Tl3Ca gate electrode on a-HfO2 | ML-r²SCAN (remark: a learned potential made the glass; this method failed a lab check) | effective work function: 3.38 eV
orthorhombic Sn2S3(101)/tetragonal CaMoO4(112) heterointerface | ML-r2SCAN+rVV10 with HSE06 band edges | VBM of the film relative to the substrate: 3.35 eV
MgMnFe2PtO8 (space group C222) | ML-HSE | predicted E_g: 2.38 eV
Hf (space group P63/mmc), dilute Ti solute | ML-r²SCAN | solution energy referenced to the solute's elemental chemical potential: 0.21 eV